ML-r2SCAN, from the Fermi surface predicts that Ti$_5$La$_3$ in P6$_3$/mcm has a mean plasma frequency of 2.06 eV.
ML-r2SCAN predicts that Pd$_2$Ni$_4$Au in C2/m has a plasma frequency of 5.23 eV.
ML-r2SCAN gives Nb$_6$Co$_5$Ir in Immm a plasma frequency of 3.87 eV.
ML-r2SCAN gives Mg$_4$Ag$_3$Al in P4/mmm a plasma frequency of 7.26 eV.
ML-r2SCAN predicts that Mn$_{10}$Ni$_{12}$Ag$_3$Sn$_3$ in P4/mmm has a plasma frequency of 4.25 eV.
ML-r2SCAN gives ScNi$_2$In$_2$ in P2$_1$/m a plasma frequency of 3.75 eV.
ML-r2SCAN gives Co2ZnAl in Cm a plasma energy in r2SCAN of 4.16 eV.
ML-r2SCAN predicts that Zr$_9$Mo$_4$Al in P2$_1$ has a plasma frequency of 1.80 eV.
ML-r2SCAN predicts that La$_3$Ni$_{13}$SnSb$_4$ in Immm has a plasma frequency of 2.37 eV.
ML-r2SCAN predicts that V2PdGa in Cmmm has a plasma frequency of 3.78 eV.
ML-r2SCAN gives ScNbFe$_4$ in F-43m a plasma frequency of 3.51 eV.
ML-r2SCAN gives V$_3$Ni$_8$Pt$_8$N$_3$ in I-4 a plasma frequency of 2.31 eV.
ML-r2SCAN predicts that La$_2$Mg$_2$Ga$_2$GeN in C2/m has a plasma frequency of 2.74 eV.
ML-r2SCAN gives WGe$_2$Ru in F-43m a plasma frequency of 3.58 eV.
ML-r2SCAN predicts that Hf$_3$Nb$_2$Ir in Cmmm has a plasma frequency of 4.51 eV.
ML-r2SCAN predicts that CoPd$_2$Pt in P4/mmm has a plasma frequency of 6.48 eV.
ML-r2SCAN predicts that RuIrGa in I4mm has a plasma frequency of 5.09 eV.
ML-r2SCAN predicts that La$_4$TaB$_{10}$N$_2$ in Amm2 has a plasma frequency of 2.76 eV.
ML-r2SCAN predicts that Ta4Pt5Ga in Fdd2 has a plasma frequency of 3.25 eV.
ML-r2SCAN predicts that Ba$_9$Ag$_5$Sn$_8$Ir$_2$ in C2/m has a plasma frequency of 1.97 eV.
ML-r2SCAN predicts that Ba3LaHg8Pd12 in Pnma has a plasma frequency of 2.80 eV.
ML-r2SCAN predicts that Ta2V3Cu5Se5 in P-4m2 has a plasma frequency of 1.41 eV.
ML-r2SCAN predicts that Mg$_2$ZnPd$_4$Au$_{19}$ in P1 has a plasma frequency of 5.74 eV.
ML-r2SCAN predicts that LaIrNiMg$_2$ in P4/nmm has a plasma frequency of 3.38 eV.
ML-r2SCAN predicts that TiRhZnAl in F-43m has a plasma frequency of 0.91 eV.
ML-r2SCAN predicts that CaMg$_4$InPtRh$_2$ in P-4m2 has a plasma frequency of 4.66 eV.
ML-r2SCAN, from the Fermi surface gives SnAu$_3$ in P4/mmm a mean plasma frequency of 7.08 eV.
ML-r2SCAN gives Mg$_2$Pd$_8$Te in Immm a plasma frequency of 3.93 eV.
ML-r2SCAN, from the Fermi surface gives AuGe$_5$Te$_4$ in R-3m a mean plasma frequency of 5.25 eV.
ML-r2SCAN predicts that Tb$_5$Ir$_3$OsW$_2$ in P-3 has a plasma frequency of 2.52 eV.
ML-r2SCAN gives SrCoCuHf$_5$ in Imm2 a plasma frequency of 2.54 eV.
ML-r2SCAN predicts that MgNiSi2 in P21/m has a plasma frequency of 5.15 eV.